Task: estimate the ML-r2SCAN result for Mo with Mn in solid solution (500 K).
Answer: free energy of segregation to grain boundaries -0.4 eV

Q: What does ML-r2SCAN give for Pd with Ge in solid solution (600 K)?
A: The free energy of segregation to grain boundaries is -0.6 eV.

Q: What does ML-r2SCAN give for La in hcp Co at 600 K?
A: The free energy of segregation to grain boundaries is -1.8 eV.

Task: estimate the ML-r2SCAN result for Br in Ir at 600 K.
Answer: free energy of segregation to grain boundaries -1.8 eV

Task: estimate the ML-r2SCAN result for Ta with B in solid solution (600 K).
Answer: free energy of segregation to grain boundaries -2.6 eV

Task: estimate the ML-r2SCAN result for Pt with H in solid solution (900 K).
Answer: free energy of segregation to grain boundaries -0.1 eV

Q: What does ML-r2SCAN give for Fe in an hcp Co matrix (T = 800 K)?
A: The free energy of segregation to grain boundaries is -0.1 eV.

Task: estimate the ML-r2SCAN result for W with Re in solid solution (650 K).
Answer: free energy of segregation to grain boundaries -0.6 eV

Q: What does ML-r2SCAN give for Y in Pt at 600 K?
A: The free energy of segregation to grain boundaries is -0.7 eV.

Q: What does ML-r2SCAN give for Pt with Bi in solid solution (650 K)?
A: The free energy of segregation to grain boundaries is -0.7 eV.

Task: estimate the ML-r2SCAN result for Pd in Ir at 550 K.
Answer: free energy of segregation to grain boundaries -0.3 eV

Task: estimate the ML-r2SCAN result for Cu with N in solid solution (800 K).
Answer: free energy of segregation to grain boundaries -0.6 eV

Task: estimate the ML-r2SCAN result for Mo with In in solid solution (550 K).
Answer: free energy of segregation to grain boundaries -0.9 eV

Task: estimate the ML-r2SCAN result for Ru with Mg in solid solution (700 K).
Answer: free energy of segregation to grain boundaries -0.6 eV

Task: estimate the ML-r2SCAN result for Ti in Mo at 700 K.
Answer: free energy of segregation to grain boundaries -0.1 eV

Q: What does ML-r2SCAN give for Zn in hcp Co at 450 K?
A: The free energy of segregation to grain boundaries is -0.1 eV.